Surrogate-model predictions

With estimated HSE06, we obtain for a vacancy of Be next to interstitial Fe in wurtzite BeO [P63mc] (remark: shallow levels aren't counted) an E(−/2−) - E_VBM of 7.6 eV.

Calculations on S on C's site next to interstitial Cl in 4H-SiC [P63mc] with ML-predicted HSE06 (remark: shallow levels aren't counted) yield an E(+/0) - E_VBM of 2.81 eV.

Calculations on strontium on the hafnium site next to bromine on the oxygen site in o-HfO₂ [Pca2₁] with ML-estimated HSE06 (remark: shallow levels aren't counted) yield an E(4+/3+) - E_VBM of 0.35 eV.

Calculations on calcium on the scandium site next to boron on the scandium site in bixbyite Sc₂O₃ with surrogate HSE06 (remark: shallow levels aren't counted) yield an E(+/0) - E_VBM of 0.85 eV.

With ML-estimated HSE06, we obtain for carbon at an interstitial site next to strontium on the silicon site in alpha-quartz SiO₂ (remark: shallow levels aren't counted) an E(+/0) - E_VBM of 2.76 eV.

Calculations on a selenium vacancy next to zinc on the tungsten site in 2H-WSe₂ with estimated HSE06 (remark: shallow levels aren't counted) yield an E(−/2−) - E_VBM of 1.04 eV.

Calculations on Ba on Zr's site next to Ti on Zr's site in monoclinic ZrO2 [P21/c] with ML-HSE06 (remark: shallow levels aren't counted) yield an E(0/2−) - E_VBM of 1.75 eV.

Calculations on zirconium on the indium site next to silicon on the oxygen site in c-In₂O₃ with estimated HSE06 (remark: shallow levels aren't counted) yield an E(7+/5+) - E_VBM of 1.04 eV.

Calculations on nitrogen on the oxygen site next to indium on the zirconium site in Hf1 O4 Zr1 [Pc] (alloy in an ordered configuration) with estimated HSE06 (remark: shallow levels aren't counted) yield an E(3+/2+) - E_VBM of 1.48 eV.

Calculations on a nitrogen self-interstitial next to magnesium on the aluminum site in Al1 N1 with ML-estimated HSE06 (remark: shallow levels aren't counted) yield an E(−/2−) - E_VBM of 3.46 eV.

Calculations on manganese on the gallium site next to manganese on the gallium site in Ga1 N1 with ML-predicted HSE06 (remark: shallow levels aren't counted) yield an E(−/2−) - E_VBM of 2.3 eV.

Calculations on a monovacancy next to a substitutional bismuth impurity in diamond (C) with surrogate HSE06 (remark: shallow levels aren't counted) yield an E(−/2−) - E_VBM of 4.99 eV.